Estimated by a model fitted to DFT

compound, space group, case, functional, remark, result
rutile SnO2, -, titanium–antimony complex (TiSn–SbSn), surrogate HSE, shallow levels aren't counted, (+2/+1) thermodynamic transition level above the valence band edge 0.08 eV
4H-SiC, #186, nitrogen–beryllium complex (N_i–Be_C), surrogate HSE, -, E_bind (energy cost of separating the pair) for (Be_C-N_i)[+3] from Be_C[+1] + N_i[+2] 3.83 eV
diamond-cubic Ge, #227, tellurium–sulfur complex (TeGe–SGe), ML-predicted HSE, -, E_bind (energy cost of separating the pair) for neutral pair from neutral constituents 1.67 eV
zinc-blende BAs, -, "hydrogen diffusing interstitially, -1 charge state", ML-estimated HSE, -, migration barrier 1.13 eV
MgO, Fm-3m, Al on Mg's site next to Cd on Mg's site, ML-estimated HSE, -, E_bind (energy cost of separating the pair) for Fermi energy at the conduction band edge 0.61 eV
diamond-cubic C, -, "diffusion of carbon-site zinc via carbon vacancies, -2 charge state", ML-estimated r²SCAN, -, migration barrier 8.3 eV
monoclinic Ga2O3, -, nitrogen–zinc complex (N_i–Zn_Ga), ML-estimated HSE, -, E_bind (energy cost of separating the pair) for Fermi energy at the conduction band edge -0.31 eV
zinc-blende GaAs, -, "tellurium diffusing interstitially, neutral", ML-estimated r²SCAN, -, migration barrier 0.92 eV
ZrSiO4, #141, beryllium–vacancy complex (Be_i–V_O), ML-predicted HSE, -, E_bind (energy cost of separating the pair) for neutral pair from neutral constituents 1.61 eV
ZrO2, P42/nmc, "Fe migration by the interstitial mechanism, tetragonal, charge 0", ML-r²SCAN, -, migration barrier 1.56 eV
tetragonal SrTiO3, -, "nitrogen diffusing interstitially, -3 charge state", surrogate r²SCAN, -, migration barrier 1.6 eV
2H-WSe2, P63/mmc, La on W's site next to Re on W's site, ML-predicted HSE, -, E_bind (energy cost of separating the pair) for neutral pair from neutral constituents 1.31 eV
monoclinic HfO2, #14, yttrium–manganese complex (YHf–MnHf), ML-estimated HSE, shallow levels aren't counted, (0/-1) thermodynamic transition level above the valence band edge 1.33 eV
c-BN, -, selenium–beryllium complex (SeN–BeB), ML-HSE, -, E_bind (energy cost of separating the pair) for neutral pair from neutral constituents 6.76 eV
β-Si3N4, -, niobium–arsenic complex (NbSi–AsN), ML-predicted HSE, -, E_bind (energy cost of separating the pair) for (As_N-Nb_Si)[-2] from As_N[0] + Nb_Si[-2] 1.16 eV
hafnium zirconium oxide HfZrO4, #7, "rhenium–lithium complex (ReZr–LiHf), ordered alloy", estimated HSE, -, E_bind (energy cost of separating the pair) for (Li_Hf-Re_Zr)[-5] from Li_Hf[-3] + Re_Zr[-2] -0.66 eV
2H-MoS2, -, magnesium–arsenic complex (MgMo–AsS), ML-estimated HSE, -, E_bind (energy cost of separating the pair) for neutral pair from neutral constituents 1.07 eV
rutile GeO2, -, vacancy–lithium complex (VGe–LiGe), estimated HSE, shallow levels aren't counted, (-4/-5) thermodynamic transition level below the conduction band edge 1.03 eV
wurtzite ZnO, -, fluorine–calcium complex (FO–CaZn), estimated HSE, -, E_bind (energy cost of separating the pair) for Fermi energy at the conduction band edge 0.21 eV
HfSiO4, #141, vacancy–zirconium complex (VHf–ZrSi), ML-predicted HSE, -, E_bind (energy cost of separating the pair) for neutral pair from neutral constituents 1.4 eV
cubic GaSb, -, tantalum–phosphorus complex (TaGa–PGa), estimated HSE, -, E_bind (energy cost of separating the pair) for Fermi energy at mid-gap 0.09 eV
alpha-Al2O3, #167, magnesium–lithium complex (MgAl–LiAl), ML-HSE, shallow levels aren't counted, (+2/+1) thermodynamic transition level above the valence band edge 0.1 eV
hexagonal La2O3, P-3m1, Zr on La's site next to interstitial H, ML-HSE, -, E_bind (energy cost of separating the pair) for Fermi energy at the conduction band edge 0.03 eV
cubic Y2O3, #206, barium–aluminum complex (BaY–AlY), estimated HSE, -, E_bind (energy cost of separating the pair) for neutral pair from neutral constituents 0.99 eV
zinc-blende ZnTe, -, vacancy–nickel complex (VTe–NiZn), ML-predicted HSE, shallow levels aren't counted, (-1/-2) thermodynamic transition level above the valence band edge 1.79 eV
quartz (SiO2), #154, scandium–niobium complex (ScSi–NbSi), ML-estimated HSE, shallow levels aren't counted, (+1/0) thermodynamic transition level above the valence band edge 0.79 eV
rutile TiO2, -, "hydrogen diffusing interstitially, -1 charge state", ML-r²SCAN, -, migration barrier 0.79 eV
CdTe, F-43m, "Co migration by the interstitial mechanism, zinc-blende, charge +2", surrogate r²SCAN, -, migration barrier 0.49 eV
GaP, F-43m, "Pd migration by the interstitial mechanism, zinc-blende, charge 0", ML-r²SCAN, -, migration barrier 0.45 eV
InGaZnO4, P2/m, "Mg on In's site next to Ti on Ga's site, an ordered alloy", ML-HSE, shallow levels aren't counted, (+1/0) thermodynamic transition level above the valence band edge 0.15 eV
ZnSe, F-43m, "Mo migration by the interstitial mechanism, zinc-blende, charge 0", estimated HSE, -, migration barrier 1.06 eV
cubic Sc2O3, Ia-3, In on Sc's site next to interstitial Cl, ML-predicted HSE, -, E_bind (energy cost of separating the pair) for (In_Sc-Cl_i)[+2] from In_Sc[0] + Cl_i[+2] 0.2 eV